A fitted model's guesses for possibly hypothetical materials.

ML-r2SCAN predicts that Mg$_{2}$Ti$_{3}$ (P$\bar{3}$m1) has a plasma frequency ω$_{p}$ of 2.65 eV.